| Compound | Symmetry | Method | Plasma frequency [eV] |
|---|---|---|---|
| C4 Ge2 Ir1 Sn3 Sr3 | #25 | ML-r2SCAN | 3.94 |